Task: estimate the ML-r²SCAN result for Sr2Ga3Si2Ge2Pd3 [Pmm2].
Answer: lowest plasmon energy 14.0 eV

Q: What does ML-r²SCAN give for Zr2Pd5TaB2 [P4/mbm]?
A: The lowest plasmon energy is 14.1 eV.

Task: estimate the ML-r²SCAN result for Ca4Ag2Pt [R-3m].
Answer: lowest plasmon energy 9.5 eV

Task: estimate the ML-r²SCAN result for TiRuRhSn [F-43m].
Answer: lowest plasmon energy 16.7 eV